Neural-network predictions for materials that may not exist.

Crystal, Symmetry, Functional, Magnetic moment [μB/atom]
Zr28Sc5Ta7Ge25, Pmmn, ML-r²SCAN, 0.000
Bi1 Mn2 S2 Sb1, Pnma, ML-vdW-DF3-opt2, 0.001